Estimated by a model fitted to DFT

[ML-estimated r2SCAN+rVV10] Ba2TiO4 (010) covered by MnPS3 (001): work of separation per unit area = 0.34 J m⁻²
[ML-estimated r2SCAN+rVV10] Ge2ON2 (100) covered by YB6 (111) (remark: this method failed a lab check: work of separation): work of separation per unit area = 2.56 J m⁻²
[ML-estimated r2SCAN+rVV10] ScAl3 (110) covered by MoP (10-10): work of separation per unit area = 2.76 J m⁻²
[ML-estimated r2SCAN+rVV10] P63/mmc Dy(0001) on Pmn21 Cu2ZnSiS4(010) (remark: this method failed a lab check: work of separation): work of separation per unit area = 1.92 J m⁻²
[ML-estimated r2SCAN+rVV10] Fm-3m Ca(100) on Fm-3m ThN(100): work of separation per unit area = 1.08 J m⁻²
[ML-estimated r2SCAN+rVV10] CoSn (0001) covered by IrO2 (110): work of separation per unit area = 2.71 J m⁻²
[ML-estimated r2SCAN+rVV10] Pt3Sn(111) on Ta-ended TaN(0001) (tungsten carbide structure) (remark: this method has passed no lab check, and failed one on pairs that react): interface separation energy = 5.47 J m⁻²
[ML-estimated r2SCAN+rVV10] TaGe2 (0001) covered by NbB2 (10-11): work of separation per unit area = 3.13 J m⁻²
[ML-estimated r2SCAN+rVV10] Fm-3m PmPo(100) on P213 CoSi(110): work of separation per unit area = 1.69 J m⁻²
[ML-estimated r2SCAN+rVV10] Pm-3m HoMg(100) on Pm-3m PbTiO3(110) (remark: this method failed a lab check: work of separation): work of separation per unit area = 3.51 J m⁻²
[ML-estimated r2SCAN+rVV10] HfTe3 (001) covered by AlB2 (0001): work of separation per unit area = 0.51 J m⁻²
[ML-estimated r2SCAN+rVV10] F-43m BeS(110) on Pnma SrHfO3(001): work of separation per unit area = 1.95 J m⁻²
[ML-estimated r2SCAN+rVV10] NdMg2 (110) covered by ThN (100): work of separation per unit area = 1.67 J m⁻²
[ML-estimated r2SCAN+rVV10] PbI2 (0001) covered by NaYS2 (0001): work of separation per unit area = 0.26 J m⁻²
[ML-estimated r2SCAN+rVV10] R-3m KErTe2(0001) on F-43m AlP(111)B: work of separation per unit area = 0.29 J m⁻²
[ML-estimated r2SCAN+rVV10] Ce (111) on B2O3 (01−11) (trigonal boria type) (remark: this method failed a lab check: a work of adhesion's change between two substrates): interface separation energy = 0.97 J m⁻²